These calculated values have been blurred a little, so none is exact

| Crystal | Space group | Case | Functional | Remark | Result |
|---|---|---|---|---|---|
| diamond | - | Mg on C's site next to P on C's site | approximate HSE06 | - | complex binding energy for total charge +1 1.11 eV |
| monoclinic HfO2 | - | Mg_Hf substitution | approximate HSE06 | the host may rearrange around Mg_Hf(+2); the host may rearrange around Mg_Hf(+1) | +2/+1 thermodynamic level below the CBM 5.38 eV |
| beta-Ga2O3 | - | nitrogen substituting for oxygen beside substitutional hafnium on the gallium sublattice | approximate HSE06 | - | fixed-charge binding energy (q = +2) -0.59 eV |
| zinc-blende ZnSe | - | N on Se's site next to N on Se's site | approximate HSE06 | the host may rearrange around N_Se–N_Se(+2) | energy of the +2/-2 transition above the valence band top 1.36 eV |
| silicon | - | nearest-neighbour pair of P at a site normally held by Si and the Zn_Si substitutional defect | approximate HSE06 | at or just beyond a band edge in HSE06 | +1/0 level below the conduction band minimum 1.13 eV |
| GaP | F-43m | Au migration by the interstitial mechanism, zinc-blende, charge +1 | approximate r2SCAN | - | migration barrier (in all three dimensions) 0.73 eV |
| zinc-blende GaAs | - | Mg on Ga's site next to a vacancy of Ga | approximate HSE06 | Mg_Ga–v_Ga can rearrange into a lower defect; v_Ga can rearrange into a lower defect | binding energy at E_F = the conduction band's bottom -0.57 eV |
| cuprite Cu2O | - | complex of a N_O substitution and substitutional N on the O sublattice | approximate HSE06 | - | energy of the 0/-1 transition above the valence band top 0.05 eV |
| 2H-AlN | - | interstitial N | approximate HSE06 | - | charge transition level (+3/+2) below the conduction band minimum 5.41 eV |
| 4H-SiC | - | single P atom replacing Si adjacent to the S-on-C substitution | approximate HSE06 | - | energy of the +2/+1 transition above the valence band top 1.62 eV |
| ZrO2 | P21/c | vacancy-assisted Mg on Zr sites (with V_Zr) with charge -6, monoclinic | approximate HSE06 | The guest and the vacancy have formal charges of one sign, so they may repel, and be kept together only by the definition | migration energy (along [0 0 1]) 2.31 eV |
| α-quartz SiO2 | - | complex of carbon replacing a silicon atom and substitutional nitrogen on the oxygen sublattice | approximate HSE06 | - | binding energy of the 0 complex 1.2 eV |
| BN | F-43m | Fe_int [0], zinc-blende, unpaired electrons: 2 | approximate r2SCAN | - | rate-limiting migration barrier (in all three dimensions) 1.86 eV |
| bixbyite In2O3 | Ia-3 | single N atom replacing O and Sn substituting for In side by side | approximate HSE06 | - | E(+1/0) − E_VBM 1.13 eV |
| HfZrO4 | Pc | Ta occupying one Hf site and La occupying one Zr site side by side, an ordered alloy | approximate HSE06 | - | neutral binding energy 3.76 eV |
| bixbyite Sc2O3 | - | F occupying one O site adjacent to N on the O sublattice | approximate HSE06 | - | transition level above valence band (+1/0) 1.89 eV |
| zinc-blende AlAs | F-43m | As monovacancy immediately neighbouring an interstitial H atom | approximate HSE06 | - | complex binding energy for total charge 0 2.11 eV |
| B4 ZnO | - | H_i-H_i pair | approximate HSE06 | - | neutral-state association energy 0.57 eV |
| corundum (Al2O3) | - | substitutional Ca on the Al sublattice paired with La in place of one Al atom | approximate HSE06 | - | binding energy evaluated at the conduction band's bottom -0.42 eV |
| rock-salt MgO | - | Na on Mg's site next to a vacancy of O | approximate HSE06 | - | binding energy at E_F = mid-gap 0.7 eV |
| wurtzite GaN | P63mc | vacancy on the Ga sublattice directly beside S at a site normally held by N | approximate HSE06 | S_N–v_Ga can rearrange into a lower defect | transition level for -1/-2 relative to the VBM 1.86 eV |
| CuAu-I ordered InGaAs2 | P-4m2 | complex of S replacing an As atom and interstitial H, an ordered alloy | approximate HSE06 | - | energy gain upon S_As(+1) + H_i(+1) → S_As–H_i(+2) -0.37 eV |
| ZnTe | F-43m | Br interstitial in the -1 charge state, zinc-blende | approximate HSE06 | - | activation energy for migration (in all three dimensions) 0.69 eV |
| 2H-WSe2 | - | Mo in place of one W atom next to N substituting for Se | approximate HSE06 | at or just beyond a band edge in HSE06 | +1/0 level relative to the VBM 0.4 eV |